Rough figures, taken from calculations and perturbed at random

The nearest-neighbour configuration of a single C atom replacing Al and one Zn atom in place of a host Al atom in corundum (Al2O3) was studied in approximate HSE06 (remark: C_Al–Zn_Al(-3) has rearranged away from the named sites; the host may rearrange around C_Al–Zn_Al(-3); the host may rearrange around C_Al(-2)), where its pair binding energy (C_Al(-2) + Zn_Al(-1) → C_Al–Zn_Al(-3)) equals -0.06 eV.

Lanthanum substituting for hafnium paired with the oxygen vacancy in Hf0.5Zr0.5O2 in hafnia's polar orthorhombic form, with Hf and Zr in alternate (001) planes was studied in approximate HSE06, where its binding energy (positive if they attract) (Fermi level at the conduction band's bottom) equals 0.63 eV.

Tungsten in place of one hafnium atom beside sulfur in place of one oxygen atom in monoclinic HfO2 was studied in approximate HSE06 (remark: some electrons of S_O–W_Hf(-4) may be the host's own; some electrons of W_Hf(-3) may be the host's own; a level of S_O–W_Hf may be missing), where its binding energy at E_F = the conduction band's bottom equals 1.51 eV.

Fe replacing a Ga atom next to Zn at a Ga site in β-Ga2O3 was studied in approximate HSE06, where its binding energy (positive if they attract) (Fe_Ga(0) + Zn_Ga(+1) → Fe_Ga–Zn_Ga(+1)) equals 0.33 eV.